Predictions of a model fitted to DFT for materials that may not exist (not first-principles results):

crystal & symmetry & case & method & remark & defect formation energy at the valence band maximum (q = 0) [eV] \\
\hline
Zn₄Te₃S & Pmm2, No. 25 & tellurium-on-zinc antisite (Te_Zn), in the growth regime where the defect forms most readily & ML-r2SCAN+rVV10 with HSE06 band edges & further charges may be stable & 1.80 \\
Cu₂HgGeS₄ & Pmn2₁, No. 31 & manganese replacing copper (Mn_Cu), in the growth regime where the defect forms most readily & ML-r2SCAN with HSE06 band edges & further charges may be stable & 0.78 \\
Ge₃SiO₈ & I4̄2m, No. 121 & silicon-on-germanium antisite (Si_Ge), in the growth regime where the defect forms most readily & ML-r2SCAN with HSE06 band edges & further charges may be stable & -0.09 \\
MgBeGe₂P₄ & I4̄, No. 82 & magnesium-on-beryllium antisite (Mg_Be), in the growth regime where the defect forms most readily & ML-r2SCAN with HSE06 band edges & further charges may be stable & 0.17 \\
beta-Mg₂V₂O₇ & - & palladium replacing vanadium (Pd_V), in the growth regime where the defect forms most readily & ML-r2SCAN with HSE06 band edges & further charges may be stable & 3.04 \\
In3AlAs4 & P-43m & Si on Al's site, in the growth that favours it most & ML-r2SCAN+rVV10 with HSE06 band edges & further charges may be stable & 0.68 \\
Ba₃(AsO₄)₂ & R3̄m, No. 166 & hydrogen in an interstitial position (Hᵢ), in the growth regime where the defect forms most readily & ML-r2SCAN with HSE06 band edges & further charges may be stable & 2.52 \\
Y₂Ga₃N₅ & I2₁2₁2₁, No. 24 & nitrogen interstitial (Nᵢ), in the growth regime where the defect forms most readily & ML-r2SCAN with HSE06 band edges & further charges may be stable & 3.18 \\